# Approximate values from a learned model for possibly hypothetical materials (not simulated directly)

HfMn2Co2Te4Pt13 (P4/mmm) was studied in ML-PBEsol, where its formation energy equals -0.30 eV per atom.